Machine-learning estimates for known or invented materials (not first-principles results).

We ran ML-r2SCAN meta-GGA on Ti3Rh5 (R3m) and found that its formation energy from the elements is -0.80 eV atom⁻¹.

We ran ML-r2SCAN meta-GGA on monoclinic Ag3 Si2 Th2 (C2/m, #12) and found that its formation energy from the elements is -0.41 eV atom⁻¹.

We ran ML-r2SCAN meta-GGA on tetragonal Ge1 Ir2 Pd1 (P4/mmm, #123) and found that its formation energy from the elements is -0.07 eV atom⁻¹.

When tetragonal Au1 Cl6 Sn1 (P42/m, #84) is calculated with ML-r²SCAN+U+rVV10, the formation energy from the elements is -0.82 eV atom⁻¹.

When orthorhombic ordered IrTe1.5Se1.5 (Pmn21, #31) is calculated with ML-r²SCAN+rVV10, the formation energy from the elements is -0.32 eV atom⁻¹.

When tetragonal Ca2 Co1 Cr6 Ni3 (P4/nbm, #125) is calculated with ML-r2SCAN meta-GGA, the formation energy from the elements is 0.12 eV atom⁻¹.

When Sc4NbP5 (I4/mmm) is calculated with ML-r2SCAN meta-GGA, the formation energy from the elements is -1.50 eV atom⁻¹.

When Ca25Cu12Si18Sn4 (R3m) is calculated with ML-r2SCAN meta-GGA, the formation energy from the elements is -0.52 eV atom⁻¹.

When orthorhombic Ag1 B1 Nb2 (Cmcm, #63) is calculated with ML-r2SCAN meta-GGA, the formation energy from the elements is -0.25 eV atom⁻¹.

We ran ML-r2SCAN meta-GGA on orthorhombic Al1 Ge1 W1 (Fdd2, #43) and found that its formation energy from the elements is -0.04 eV atom⁻¹.

We ran ML-r²SCAN+rVV10 on trigonal Bi1 I1 Te1 (P3m1, #156) and found that its formation energy from the elements is -0.41 eV atom⁻¹.

We ran ML-r²SCAN+U on tetragonal Fe1 Mo1 O4 Zn1 (P4mm, #99) and found that its formation energy from the elements is -1.74 eV atom⁻¹.